Rough figures, taken from calculations and perturbed at random

approximate HSE06 predicts that a complex of C on the O site and a N atom occupying an O site in monoclinic HfO2 in P21/c (remark: C_O–N_O(+7) may not be converged; the host may rearrange around C_O–N_O(+5); a level of C_O–N_O may be missing) has a transition level above valence band (+7/+5) of 0.12 eV. approximate HSE06 predicts that a nearest-neighbor pair of substitutional tantalum on the hafnium sublattice and a Sr_Hf substitution in Hf0.5Zr0.5O2 in hafnia's polar orthorhombic form, with Hf and Zr in alternate (001) planes (remark: some electrons of Sr_Hf–Ta_Hf(-5) may be the host's own; Sr_Hf–Ta_Hf(-5) may not be converged; Sr_Hf–Ta_Hf(-6) can rearrange into a lower defect; some electrons of Sr_Hf–Ta_Hf(-6) may be the host's own; Sr_Hf–Ta_Hf(-6) may not be converged) has a -5/-6 level relative to the VBM of 5.43 eV. approximate HSE06 predicts that the nearest-neighbour configuration of substitutional Au on the Si site and Se at a site normally held by Si in diamond cubic Si in Fd-3m has a depth of the +1/0 level below the CBM of 0.28 eV. approximate HSE06 predicts that substitutional C on the O site in the first coordination shell of Mg substituting for In in bixbyite In2O3 in Ia-3 (remark: C_O–Mg_In(+5) may not be converged; C_O(+6) may not be converged) has a fixed-charge binding energy for C_O(+6) + Mg_In(-1) → C_O–Mg_In(+5) of 3.02 eV. approximate HSE06 predicts that the N_O substitutional defect as a nearest neighbour of a single N atom replacing O in crystalline InGaZnO4, with Ga and Zn ordered in rows has an energy lowering upon pairing, N_O(0) + N_O(+1) → N_O–N_O(+1) of 1.43 eV. approximate HSE06 predicts that the nearest-neighbour pair of Mg on the B sublattice and C substituting for N in BN in F-43m has a binding energy for E_F pinned at the conduction band's bottom of -2.3 eV. approximate HSE06 gives a nearest-neighbor pair of an Y atom occupying an Al site and La at an Al site in α-Al2O3 a fixed-charge binding energy (q = +1) of 0.24 eV. approximate HSE06 gives Sc on Al's site next to Ti on Al's site in wurtzite AlN a transition level above valence band (+1/0) of 3.48 eV. approximate HSE06 gives the P_N-Sc_Ga complex in wurtzite GaN (remark: P_N–Sc_Ga(+6) can rearrange into a lower defect; P_N–Sc_Ga(+6) may not be converged) an energy of the +6/+1 transition above the valence band top of -0.15 eV. approximate HSE06 predicts that Zr on the Y site paired with a Y vacancy with charge -2 in YOF in R-3m (rhombohedral) (remark: In r2SCAN the search met a form with two or more host atoms on other elements' sites, 3.0 eV under the path's top) has a migration energy (within the (0 0 1) plane) of 3.21 eV. approximate HSE06 gives an extra N atom between lattice sites in the first coordination shell of a single Cl atom replacing C in 4H-SiC (remark: N_i can rearrange into a lower defect) a binding energy (positive if they attract) (between neutral defects) of 2.88 eV. approximate HSE06 predicts that an Al_Zr substitution paired with a Ge_Zr substitution in monoclinic ZrO2 has a fixed-charge binding energy (q = -3) of 0.01 eV.